Learned estimates of DFT results:

potassium metagallate (R-3m)
functional: ML-DFT-r2SCAN
electronic permittivity: 3.47

Fm-3m Au(111) on I4/mmm BaO2(001), fit 2
functional: ML-r2SCAN+rVV10 with HSE06 band edges
remark: this method failed a lab check
electron barrier: 2.58 eV

(121) Li6LaAs3 surface (Pnma)
functional: ML-DFT-r2SCAN
surface energy: 0.71 J/m²

Sc3Ru3Ge2B (P-62m)
functional: ML-DFT-r2SCAN
energy of formation: -0.84 eV per atom

(011) La4GaCu3Te8 surface (P-1)
functional: ML-r2SCAN+rVV10
surface energy: 0.53 J/m²

amorphous (Y2O3)0.69(La2O3)0.31
functional: ML-r2SCAN+rVV10
remark: a learned potential made the glass
formation energy: -3.75 eV/atom

La3CuGeS7 (P63), interstitial Mg, in the growth that favours it most
functional: ML-r2SCAN with HSE06 band edges
remark: further charges may be stable
formation energy with Fermi level in mid gap: 1.98 eV

MoAl2S4 (P3m1)
functional: ML-r2SCAN+rVV10
bulk modulus: 45.4 GPa

Ba3Sn3N4 (P-1)
functional: ML-DFT-PBEsol
bulk modulus: 40.9 GPa

crystalline WZr/amorphous HfO2 interface, with 2 interfacial O atoms per nm²
functional: ML-DFT-r2SCAN
remark: a learned potential made the glass
unrelaxed work of separation: 3.67 J/m²

tetragonal BaSrTi2O6(100) [perovskite (110)] contacted by orthorhombic Nb2B3(010)
functional: ML-r2SCAN+rVV10 with HSE06 band edges
remark: this method failed a lab check
electron barrier: 0.13 eV

amorphous Y28Te23S49
functional: ML-r2SCAN+rVV10
remark: a learned potential made the glass
formation energy: -1.27 eV/atom

Y6AgSe5 (C2/m)
functional: ML-r2SCAN, quasi-harmonic to first order
mean linear thermal expansion at 300 K by r2SCAN: 11.5 10⁻⁶/K

tetragonal PrOCl(001) with a trirutile MgSb2O6(100) overlayer
functional: ML-r2SCAN+rVV10 with HSE06 band edges
remark: 4f levels left out
valence offset (film less substrate): -1.34 eV

SrMgO2 (Pnma), at 300 K
functional: ML-DFT-r2SCAN
isotopically pure lattice thermal conductivity: 7.1 W/(m K)

Pb(100) contact to 1L-SnS2
functional: ML-r2SCAN+rVV10 with HSE06 band edges
remark: this method failed a lab check
electron barrier: 0.18 eV

RuPt3Ag3 (Pmmn)
functional: ML-DFT-r2SCAN
plasma frequency: 4.17 eV

amorphous 27.4Y2O3·36.9SiO2·35.7TiO2
functional: ML-DFT-r2SCAN
remark: a learned potential made the glass
static dielectric constant: 15.3

BeCu2O3 (Cc)
functional: ML-DFT-HSE06
electronic permittivity: 4.55

ordered Hf0.875Ti0.125Cu3O4 (C2)
functional: ML-r2SCAN+U
mean electron mass: 2.17 electron masses

Y2Ge2Bi (P4/mbm)
functional: ML-DFT-r2SCAN
shear modulus: 22.6 GPa

hexagonal BN(0001) covered by hexagonal MnSb(10-10), fit 2
functional: ML-r2SCAN+rVV10
remark: this method failed a lab check
work of separation: 0.25 J/m²

Pnma Sr3SiO(010) on P-1 Ca2V2O7(101)
functional: ML-r2SCAN+rVV10 with HSE06 band edges
valence offset (film less substrate): 4.18 eV

BaIn4Ge2 (P42/mnm)
functional: ML-DFT-r2SCAN
plasma frequency: 4.24 eV